Estimated by a model fitted to DFT

compound & functional & remark & W_sep [J/m^2] \\
\hline
Re(0001) on HfC(001) (rock salt structure) & ML-predicted r2SCAN+rVV10 & this method has passed no lab check, and failed one on pairs that react & 3.47 \\
lanthanum tantalate (100) on copper(I) bromide (110) & ML-predicted r2SCAN+rVV10 & - & 0.64 \\
P-4m2 InGaSb2(001) [zincblende (100)] on I-42d ZnSnSb2(100) & ML-predicted r2SCAN+rVV10 & - & 0.83 \\
YZn(100) on niobium digermanide (0001) & ML-predicted r2SCAN+rVV10 & - & 2.98 \\
palladium ditelluride (0001) on zirconium pentatelluride (010) & ML-predicted r2SCAN+rVV10 & - & 0.29 \\
Pm-3m ScRh3(100) on Fm-3m Pt(111) & ML-predicted r2SCAN+rVV10 & - & 4.68 \\
LaRh₂(110) on iridium oxide (100) & ML-predicted r2SCAN+rVV10 & - & 4 \\
Ba₃SnO(100) on Nb₃B₄(101) & ML-predicted r2SCAN+rVV10 & - & 2.21 \\
NbRu(101) on hexagonal cobalt(10-10) & ML-predicted r2SCAN+rVV10 & - & 4.67 \\
Pm-3m HoHg(111) on P-3m1 Sb2Te(0001) & ML-predicted r2SCAN+rVV10 & - & 2.35 \\
YPd₃(111) on tantalum nitride (10-10) (P-62m) & ML-predicted r2SCAN+rVV10 & - & 4.16 \\
Cu₃Au(100) on rhombohedral lanthanum aluminate (01-12) & ML-predicted r2SCAN+rVV10 & this method failed a lab check: work of separation & 1.35 \\
lead(111)/ζ-Fe2N-type ditungsten carbide (101) stack & ML-predicted r2SCAN+rVV10 & this method has passed no lab check, and failed one on pairs that react & 2.18 \\
NbAu₂(11-20) on ZrGeTe₄(010) & ML-predicted r2SCAN+rVV10 & this method failed a lab check: work of separation & 1.16 \\
magnesium fluoride (101) on aluminum antimonide (100) & ML-predicted r2SCAN+rVV10 & - & 0.44 \\
titanium monoselenide (10-10) on Rb₂PtS₂(013) & ML-predicted r2SCAN+rVV10 & this method failed a lab check: work of separation & 0.53 \\
bismuth metasilicate (100) on praseodymium scandate (100) & ML-predicted r2SCAN+rVV10 & - & 1.95 \\
P4/mmm NbRu(101) on I4/mmm KrF2(112) & ML-predicted r2SCAN+rVV10 & this method failed a lab check: work of separation & 6 \\
bcc tungsten(110) on potassium chloride (110) & ML-predicted r2SCAN+rVV10 & this method failed a lab check: work of separation & 0.47 \\
LaCu₂(0001) on tantalum monoboride (111) & ML-predicted r2SCAN+rVV10 & - & 3.55 \\
bismuth(0001) on magnesium hydride (101) & ML-predicted r2SCAN+rVV10 & this method failed a lab check: work of separation & 0.26 \\
I41/amd YSi2(103) on Fddd RuGa2(001) & ML-predicted r2SCAN+rVV10 & this method failed a lab check: work of separation & 2.33 \\
Nb₃Te(111) on NbAu₂(10-10) & ML-predicted r2SCAN+rVV10 & - & 4.6 \\
VTc(111) on Sr₃BiN(100) & ML-predicted r2SCAN+rVV10 & this method failed a lab check: work of separation & 2.02 \\